monoclinic GeSi2As3 in No. 12, Te atom occupying an As lattice site | ML-HSE06 (remark: further charges may be stable) | transition level above valence band (+1/0) 1.17 eV
Na2ZnSnS4 in I-4, Sn vacancy | ML-r²SCAN with HSE06 band edges (remark: further charges may be stable) | transition level above valence band (+1/0) 1.49 eV